# Machine-learning estimates for real and hypothetical materials (not calculations)

ML-r2SCAN+rVV10 with HSE06 band edges gives Cu(001) on Hf-ended SrHfO3(010) (orthorhombic perovskite structure) an electron barrier height of 2.38 eV. ML-r2SCAN+rVV10 with HSE06 band edges predicts that the rhodium(001)/magnesium silicon nitride (100) (β-NaFeO2 structure) interface has an electron barrier height of 3.45 eV. ML-r2SCAN+rVV10 with HSE06 band edges gives the cobalt aluminide (110)/lithium carbonate (001) (zabuyelite structure) interface an electron barrier height of 4.05 eV. ML-r2SCAN+rVV10 with HSE06 band edges predicts that La(111) on Li2SiO3(100) (lithium metasilicate structure) has an electron barrier height of 1.71 eV. ML-r2SCAN+rVV10 with HSE06 band edges gives the nickel(001)/aluminum nitride (11−20) (wurtzite structure) interface an electron barrier height of 3.09 eV. ML-r2SCAN+rVV10 with HSE06 band edges predicts that the vanadium(110)/magnesium orthosilicate (100) (olivine structure) interface has an electron barrier height of 2.30 eV. ML-r2SCAN+rVV10 with HSE06 band edges predicts that the CuAu(101)/magnesium tungstate (−111) (wolframite structure) interface has an electron barrier height of 0.93 eV. ML-r2SCAN+rVV10 with HSE06 band edges predicts that the titanium aluminide (101)/SnO2-terminated barium stannate (001) (cubic perovskite structure) interface has an electron barrier height of -0.68 eV. ML-r2SCAN+rVV10 with HSE06 band edges predicts that the tantalum(110)/yttrium fluoride (010) (β-YF3 structure) interface has an electron barrier height of 3.37 eV. ML-r2SCAN+rVV10 with HSE06 band edges predicts that the zinc(0001)/lanthanum scandate (100) (orthorhombic perovskite structure) interface has an electron barrier height of 2.24 eV. ML-r2SCAN+rVV10 with HSE06 band edges gives the barium(110)/magnesium oxide (110) (rock salt structure) interface an electron barrier height of 2.16 eV. ML-r2SCAN+rVV10 with HSE06 band edges predicts that the CuZn(110)/Al2SiO5(101) (andalusite structure) interface has an electron barrier height of 2.83 eV. ML-r2SCAN+rVV10 with HSE06 band edges predicts that RuAl(110) on BeO(10−10) (wurtzite structure) has an electron barrier height of 5.29 eV. ML-r2SCAN+rVV10 with HSE06 band edges gives W(110) on SnO2(100) (rutile structure) an electron barrier height of -0.46 eV. ML-r2SCAN+rVV10 with HSE06 band edges predicts that the yttrium(0001)/aluminum phosphate (10−12) (berlinite structure) interface has an electron barrier height of 2.18 eV. ML-r2SCAN+rVV10 with HSE06 band edges gives the lead(001)/zinc tungstate (010) (wolframite structure) interface an electron barrier height of 0.48 eV.